- YMo₂N₃ in P6̄2m, no. 189: ML-r2SCAN enthalpy of formation -0.9 eV/atom
- ScPd₆Zn₅ in Cmmm, no. 65: ML-r2SCAN enthalpy of formation -0.7 eV/atom